Surrogate-model predictions

estimated hybrid DFT (HSE06) gives the Au–Se complex (AuGe–SeGe) in diamond-cubic germanium a pairing energy (p-type limit, E_F = E_v, positive = bound) of 1.11 eV.
estimated hybrid DFT (HSE06) gives the S–F complex (S_Si–F_i) in 3C-carborundum a pairing energy (p-type limit, E_F = E_v, positive = bound) of -0.25 eV.
estimated hybrid DFT (HSE06) gives the As–Fe complex (As_N–Fe_i) in alpha-gallium(III) nitride (remark: shallow levels aren't counted) an ε(2+/+) − E_v of 1.12 eV.
estimated hybrid DFT (HSE06) predicts that diffusion of interstitial Ge in zincblende cadmium(II) telluride (space group F-43m) (q = +1) has a migration barrier of 0.61 eV.
estimated hybrid DFT (HSE06) gives the P–vacancy complex (PO–VO) in cuprite (dicopper oxide) a pairing energy ((P_O–v_O) (q = -1) formed from P_O (q = -1) + v_O (q = 0), positive = bound) of 0.2 eV.
surrogate hybrid DFT (HSE06) predicts that the Cd–N complex (CdHf–NO) in monoclinic hafnium dioxide has a pairing energy ((Cd_Hf–N_O) (q = +1) formed from Cd_Hf (q = -2) + N_O (q = +3), positive = bound) of 2.67 eV.
estimated hybrid DFT (HSE06) gives the Mo–O complex (MoGe–OGe) in argutite (germanium oxide) a pairing energy ((Mo_Ge–O_Ge) (q = -1) formed from Mo_Ge (q = 0) + O_Ge (q = -1), positive = bound) of 1.85 eV.
estimated hybrid DFT (HSE06) predicts that the Na–Sr complex (NaY–SrY) in cubic yttrium(III) oxide (remark: shallow levels aren't counted) has an ε(0/-) − E_v of 0.86 eV.
surrogate hybrid DFT (HSE06) gives the Li–Zn complex (Li_i–Zn_i) in B4 zinc(II) oxide (remark: shallow levels aren't counted) an ε(3+/+) − E_v of 2.28 eV.
ML-estimated hybrid DFT (HSE06) predicts that a complex of substitutional In and vanadium in an interstitial position in diamond cubic elemental silicon (remark: shallow levels aren't counted) has an ε(+/0) − E_v of 0.85 eV.
estimated DFT (r2SCAN) gives diffusion of interstitial W in rutile titania (space group P4_2/mnm) (q = +2) a migration barrier of 1.93 eV.
ML-hybrid DFT (HSE06) gives the N–vacancy complex (NP–VP) in zincblende indium(III) phosphide (remark: shallow levels aren't counted) an ε(+/-) − E_v of 1.07 eV.
ML-estimated hybrid DFT (HSE06) predicts that O on Zn's site next to Sn on Ga's site in InGaZnO4 (space group P2/m) (an ordered alloy) has a pairing energy ((O_Zn–Sn_Ga) (q = +3) formed from O_Zn (q = +2) + Sn_Ga (q = +1), positive = bound) of -0.51 eV.
ML-estimated hybrid DFT (HSE06) gives the Au–Cu complex (Au_Si–Cu_i) in zincblende Si0.5Ge0.5 (compositionally ordered alloy) (remark: shallow levels aren't counted) an E_c − ε(-/2-) of 0.03 eV.
ML-predicted DFT (r2SCAN) predicts that diffusion of interstitial Te in orthorhombic yttrium trifluoride (space group Pnma) (q = -2) has a migration barrier of 1.15 eV.
ML-predicted hybrid DFT (HSE06) predicts that the In–P complex (InGa–PGa) in cubic gallium(III) arsenide has a pairing energy ((In_Ga–P_Ga) (q = +1) formed from In_Ga (q = 0) + P_Ga (q = +1), positive = bound) of 0.08 eV.